Estimates, from a fitted model

# ML-estimated thermal conductivity [W m⁻¹ K⁻¹]; ML-estimated Young's modulus [GPa]
BCl2.75F0.25: 1.65 8.4
Zn0.84Be0.04Mg0.12Se0.25S0.75: 3.39 81
B2Pb4WO9: 1.24 62
H2Ni2O11Se2Zn2: 2.40 96
RuPO4: 9.2 151
Ba2Hf2P2Se3S6: 0.89 48.5
magnesium calcium phosphide (Mg2CaP2): 6.7 105
Cu3GeP3: 11.8 116